Every entry in this file is a machine-learned estimate of what the listed functional would return, not a calculated or measured result. Some random noise has been added.

For an interstitial Ta atom paired with one Be atom in place of a host W atom at nearest-neighbour distance in bulk 2H-WSe2, ML-HSE06 gives the pairing energy (isolated neutral defects minus neutral pair, positive if bound) as 4.0 eV.
In the ML-HSE06 description of the 1NN complex of Si occupying one Zn site with interstitial C in zinc-blende ZnTe, the neutral-state binding energy is about 2.84 eV.
For Ir(111) deposited over 6.7 atoms of N per square nanometre on tetragonal zirconia-type HfO2(101) (remark: not checked against measurements), the ML-r2SCAN relaxed work of separation (impurity left on the energetically preferred surface) is about 0.69 J/m².
The ML-HSE06 result for the binding energy (neutral pair relative to its separate neutral parts, positive if bound) of interstitial Pd directly beside one Au atom in an interstitial position in Si is about 1.2 eV.
In this work, the incremental interstitial binding energy for a complex of one vacancy and one Se on adjoining lattice sites in Si (Fd-3m) after capturing an interstitial Fe atom (remark: all defects neutral) at the ML-HSE06 level is 3.2 eV.
Within ML-HSE06, the binding energy for a complex of the Si vacancy and the Ti_i defect at nearest-neighbour separation in Si (remark: all defects neutral) comes to 3.1 eV.
For a system consisting of the nearest-neighbour configuration of a single Sc adatom and Au occupying one Te site in monolayer MoTe2, the ML-HSE06 defect-pair binding energy (all species neutral, positive for attraction) is 1.41 eV.
For one Ti atom in an interstitial position as a nearest neighbour of the Sc_Mg substitutional defect in rock-salt MgO, the neutral binding energy (referenced to the two isolated neutral defects, positive if pairing is favoured) expected from ML-HSE06 is about 1.02 eV.
Q: What is the ML-HSE06 defect binding energy (pair and separate parts all uncharged, positive means bound) for the nearest-neighbour configuration of an interstitial B atom and the Mo_Al substitutional defect in AlN (P63mc)? A: about 1.20 eV.
